Machine-learning estimates, not calculations

Task: estimate the ML-predicted HSE06 result for an extra O atom between lattice sites next to Re occupying one Al site in corundum (Al2O3).
Answer: binding energy with pair and constituents neutral 2.57 eV

Task: estimate the ML-estimated HSE06 result for a C_O substitution paired with substitutional Cd on the Zr sublattice in m-ZrO2.
Answer: defect-pair binding energy for C_O(+4) + Cd_Zr(-2) → C_O–Cd_Zr(+2) 3.12 eV

Task: estimate the ML-HSE06 result for a complex of Be at a site normally held by Zn and Ta at a site normally held by Zn at nearest-neighbour separation in zinc-blende ZnS.
Answer: energy lowering upon pairing, Be_Zn(0) + Ta_Zn(+1) → Be_Zn–Ta_Zn(+1) 0.13 eV

Task: estimate the surrogate HSE06 result for Ga on O's site next to Sb on Sn's site in rutile SnO2 in P42/mnm.
Answer: binding energy for Ga_O(0) + Sb_Sn(+1) → Ga_O–Sb_Sn(+1) 0.52 eV

Task: estimate the estimated HSE06 result for Mg on Hf's site next to interstitial Fe in Hf0.5Zr0.5O2 in hafnia's polar orthorhombic form, with Hf and Zr in alternate (001) planes.
Answer: binding energy of the pair in charge state +1 2.07 eV

Task: estimate the ML-HSE06 result for the C_Ge-O_Ge pair in diamond-cubic Ge in Fd-3m.
Answer: binding energy associated with C_Ge(0) + O_Ge(0) → C_Ge–O_Ge(0) 0.82 eV

Q: What does estimated HSE06 give for a complex of Be replacing a Si atom and Mo substituting for C in 4H-SiC?
A: The pair binding energy at total charge +1 is 2.86 eV.

Q: What does ML-estimated HSE06 give for the 1NN complex of the Cl-on-O substitution with the Lu_Ge substitutional defect in rutile GeO2 in P42/mnm?
A: The binding energy at E_F = the valence band's top is 0.27 eV.

Q: What does ML-predicted HSE06 give for aluminum in place of one hafnium atom paired with boron replacing a hafnium atom in m-HfO2?
A: The equilibrium binding energy at the conduction band's bottom is -0.07 eV.

Task: estimate the ML-HSE06 result for substitutional O on the C site directly beside one Ga atom in place of a host C atom in diamond (C).
Answer: binding energy of the complex formed via Ga_C(0) + O_C(+1) → Ga_C–O_C(+1) 4.54 eV

Task: estimate the ML-HSE06 result for a vacancy on the Si site beside Zn replacing a Si atom in beta-Si3N4.
Answer: fixed-charge binding energy (q = -4) -1.23 eV

Task: estimate the surrogate HSE06 result for the nearest-neighbour pair of P occupying one N site and substitutional Fe on the Al site in wurtzite AlN in P63mc.
Answer: binding energy (positive if they attract) (between neutral defects) 0.46 eV

Q: What does ML-estimated HSE06 give for La on Ti's site next to interstitial N in rutile TiO2?
A: The binding energy of the neutral pair is 1.63 eV.

Task: estimate the surrogate HSE06 result for a Pd atom occupying a Ge site next to a Be atom at an interstitial site in zinc-blende SiGe in F-43m (an ordered alloy).
Answer: reaction energy gain for Pd_Ge(0) + Be_i(+2) → Pd_Ge–Be_i(+2) 0.6 eV

Task: estimate the ML-predicted HSE06 result for a Ga_Mo substitution paired with a Zr atom occupying a Mo site in 2H-MoS2 in P63/mmc.
Answer: E_B (neutral) 0.58 eV

Q: What does ML-HSE06 give for interstitial lithium beside a Cu_i interstitial in wurtzite ZnO in P63mc?
A: The binding energy (positive if they attract) (Cu_i(+2) + Li_i(+1) → Cu_i–Li_i(+3)) is -0.82 eV.

Q: What does surrogate HSE06 give for a vacancy of Si next to interstitial C in silicon?
A: The binding energy with the Fermi level at the valence band's top is 2.93 eV.

Q: What does ML-predicted HSE06 give for the S_As substitutional defect adjacent to the Ge-on-In substitution in CuAu-I ordered InGaAs2 (an ordered alloy)?
A: The neutral complex dissociation energy is -0.25 eV.

Task: estimate the ML-HSE06 result for the K_i-Li_i complex in cubic GaAs.
Answer: binding energy of the pair in charge state 0 -0.07 eV

Q: What does surrogate HSE06 give for one Fe atom in place of a host B atom adjacent to Y at a site normally held by B in hexagonal BN?
A: The binding energy for all-neutral constituents is 0.53 eV.

Task: estimate the estimated HSE06 result for Ga on the O site beside a B_Al substitution in rhombohedral LaAlO3.
Answer: reaction energy gain for B_Al(0) + Ga_O(+1) → B_Al–Ga_O(+1) 1.72 eV

Q: What does ML-HSE06 give for a nearest-neighbor pair of tin replacing a zinc atom and boron replacing a zinc atom in zinc-blende ZnSe?
A: The binding energy, neutral complex from neutral partners is 0.47 eV.

Q: What does ML-estimated HSE06 give for Fe occupying one Al site paired with Ti on the Al sublattice at nearest-neighbour distance in zinc-blende AlAs in F-43m?
A: The E_B (neutral) is 0.48 eV.

Task: estimate the ML-estimated HSE06 result for a Na atom at an interstitial site beside an Y atom occupying a Si site in α-quartz SiO2.
Answer: pair binding energy for a Fermi level at the conduction band's bottom 0.2 eV